# Properties predicted by machine learning for materials that may not exist

ML-r2SCAN shifted to the HSE06 gap run on Sm2Ir2O7 [Fd-3m] (remark: 4f levels left out) finished: predicted onset above band gap = 0.140 eV
ML-r2SCAN meta-GGA run on barium strontium molybdenum nitride BaSr4MoN4 [I4/mcm] finished: lowest plasmon = 6.3 eV
ML-r2SCAN, against HSE06's band edges run on silver copper niobium selenide AgCu2NbSe4 [P-42m], H_i finished: defect's deepest level, from the nearer band edge = 1.01 eV
ML-r2SCAN meta-GGA run on intermetallic CaSn8Cu4 [I4/mmm] finished: interband ε2 (2 eV) = 23.3